Rough figures, taken from calculations and perturbed at random

Within approximate HSE06, the N_As-V_Ga pair in zinc-blende GaAs is found to have a -1/-2 thermodynamic level (from VBM) of 0.32 eV.

Within approximate r2SCAN, Ta migration by the interstitial mechanism in Si (space group Fd-3m) (diamond-cubic, charge +1, unpaired electrons: 2) is found to have a migration barrier (in all three dimensions) of 2.59 eV.

Ni atom at an interstitial site with charge +1 in LaAlO3 (rhombohedral, unpaired electrons: 1) was studied in approximate HSE06, where its migration barrier (in all three dimensions) equals 1.68 eV.

The Cl_O-H_i complex in alpha-Al2O3 (space group R-3c) was studied in approximate HSE06 (remark: a lower state of Cl_O–H_i(+3) may be missing), where its thermodynamic +3/+2 level above the valence band equals 0.54 eV.

Within approximate HSE06, C in place of one La atom in hexagonal La2O3 (remark: C_La(-5) may not be converged; C_La can rearrange into a lower defect; the host may rearrange around C_La(-5); the host may rearrange around C_La(-4)) is found to have a E(-4/-5) − E_VBM of 4.3 eV.

Within approximate r2SCAN, Zr migration by the interstitial mechanism in BN (space group F-43m) (zinc-blende, charge +2) is found to have a migration barrier (in all three dimensions) of 3.04 eV.

Within approximate HSE06, a complex of C on the O site and In substituting for Hf in monoclinic HfO2 (remark: the host may rearrange around C_O–In_Hf(+2)) is found to have a binding energy associated with C_O(+3) + In_Hf(-1) → C_O–In_Hf(+2) of 1.32 eV.

Within approximate HSE06, Ti on Zr's site next to a vacancy of Zr in monoclinic ZrO2 (space group P21/c) (remark: the host may rearrange around Ti_Zr–v_Zr(0); the host may rearrange around Ti_Zr–v_Zr(-2); Ti_Zr–v_Zr can rearrange into a lower defect) is found to have a ε(0/-2) − E_V of 2.28 eV.

Within approximate HSE06, a single H interstitial with Sn at a site normally held by Ge as its nearest neighbour in zinc-blende SiGe (space group F-43m) (an ordered alloy) (remark: Sn_Ge–H_i(+1) can rearrange into a lower defect) is found to have a E(+1/-1) − E_VBM of 0.84 eV.

A nearest-neighbor pair of a fluorine atom at an interstitial site and a nitrogen atom occupying an oxygen site in bixbyite In2O3 was studied in approximate HSE06 (remark: N_O–F_i(+4) can rearrange into a lower defect; N_O–F_i(+4) may not be converged; N_O–F_i(+3) can rearrange into a lower defect; N_O–F_i(+3) is lower with its parts further apart; N_O–F_i can rearrange into a lower defect), where its thermodynamic charge transition level (+4/+3) from the valence band equals 1.17 eV.

Interstitial F atoms, q = +1 in rutile GeO2 was studied in approximate r2SCAN, where its migration energy (along [1 -1 0]) equals 0.83 eV.

Within approximate HSE06, yttrium substituting for aluminum beside a B_Al substitution in wurtzite AlN (space group P63mc) is found to have a binding energy, neutral complex from neutral partners of 0.39 eV.

Within approximate HSE06, a complex of Mg substituting for Cu and a vacancy on the Cu site in cuprite Cu2O (remark: the host may rearrange around v_Cu(0)) is found to have a binding energy evaluated at the valence band's top of 1.54 eV.

A complex of a Cd_Ga substitution and interstitial F in wurtzite GaN was studied in approximate HSE06 (remark: Cd_Ga–F_i can rearrange into a lower defect), where its transition level for 0/-1 relative to the VBM equals 1.46 eV.

A H_i interstitial beside a vacant silicon site in hafnon (HfSiO4) was studied in approximate HSE06 (remark: the host may rearrange around v_Si–H_i(0)), where its 0/-3 thermodynamic level (from VBM) equals 2.79 eV.

Within approximate HSE06, In replacing a Cd atom next to In replacing a Cd atom in zinc-blende CdTe is found to have a binding energy of the neutral pair of -0.33 eV.